Q: What does ML-r2SCAN+rVV10 shifted to the HSE06 gap give for CsDyZnTe3 in Cmcm?
A: The refractive index along the c axis at 589 nm is 2.88.

Task: estimate the ML-r2SCAN shifted to the HSE06 gap result for RaK$_5$H$_7$ in Cmcm, No. 63.
Answer: refractive index along the c axis at 589 nm 1.72

Task: estimate the ML-r2SCAN shifted to the HSE06 gap result for AlPrO$_3$ in Pcca, No. 54.
Answer: refractive index along the c axis at 589 nm 1.91

Task: estimate the ML-r2SCAN shifted to the HSE06 gap result for MnTiBaO$_6$ in R3m, No. 160.
Answer: refractive index along the c axis at 589 nm 2.54

Task: estimate the ML-r2SCAN+rVV10 shifted to the HSE06 gap result for ZnCd$_3$Br$_8$ in R-3m, No. 166.
Answer: refractive index along the c axis at 589 nm 2.01

Q: What does ML-r2SCAN shifted to the HSE06 gap give for CrCsF$_7$ in Pnma, No. 62?
A: The refractive index along the c axis at 589 nm is 1.78.

Q: What does ML-r2SCAN+U+rVV10 shifted to the HSE06 gap give for MnBiAgBr$_6$ in P-31c, No. 163?
A: The refractive index along the c axis at 589 nm is 2.27.

Task: estimate the ML-r2SCAN shifted to the HSE06 gap result for AlNaPH in Pmmm, No. 47.
Answer: refractive index along the c axis at 589 nm 2.39

Task: estimate the ML-r2SCAN shifted to the HSE06 gap+SOC result for B$_2$Zr$_2$O$_5$Te$_2$ in I4/mmm, No. 139.
Answer: refractive index along the c axis at 589 nm 2.63

Task: estimate the ML-r2SCAN+rVV10 shifted to the HSE06 gap result for Mo$_2$Bi$_4$La$_8$S$_5$O$_{18}$ in P-1, No. 2.
Answer: refractive index along the c axis at 589 nm 2.66

Q: What does ML-r2SCAN+rVV10 shifted to the HSE06 gap give for Sr$_2$RaSe$_3$ in P-3m1, No. 164?
A: The refractive index along the c axis at 589 nm is 2.29.

Q: What does ML-r2SCAN+rVV10 shifted to the HSE06 gap give for Rb6TiSn2P6 in Pm?
A: The refractive index along the c axis at 589 nm is 2.91.